ML-r²SCAN+rVV10 predicts that MgPtF6(11-1) (space group C2/m) has a surface energy of 0.58 J/m².
ML-r²SCAN gives KRaAmWO6(100) (space group F-43m) a surface energy of 0.89 J/m².
ML-r²SCAN gives the (001) surface of Ca3Cu2Au9 (space group P4/n) a surface energy of 0.91 J/m².
ML-r²SCAN gives Au6Ge(0001) (space group R-3m) a surface energy of 0.73 J/m².
ML-r²SCAN gives NpAlGe3(210) (space group Pnma) a surface energy of 0.91 J/m².
ML-r²SCAN+rVV10 gives barium trisulfide(310) (space group Pm-3m) a surface energy of 0.46 J/m².
ML-r²SCAN+rVV10 predicts that ordered LiMgAlTe1.5Se1.5(11-1) (space group Cm) has a surface energy of 0.52 J/m².
ML-r²SCAN+rVV10 gives the (110) surface of Sc2Ag3 (space group P4/nmm) a surface energy of 1.42 J/m².
ML-r²SCAN gives the (11-22) surface of CaMgAlAsN4 (space group P31) a surface energy of 1.82 J/m².
ML-r²SCAN predicts that LiMgAlW(111) (space group F-43m) has a surface energy of 1.19 J/m².
ML-r²SCAN gives Zr6Sc4TiN11(102) (space group P4/mmm) a surface energy of 1.58 J/m².
ML-r²SCAN predicts that the (110) surface of CaTi6Al3Tl18O26 (space group I-4) has a surface energy of 0.30 J/m².